Surrogate-model predictions

compound  theory  remark  work of interfacial separation [J/m²]
Fm-3m ScSe(100) on Pnma BaCu2S2(001)  estimated r²SCAN+rVV10  this method failed a lab check: work of separation  1.1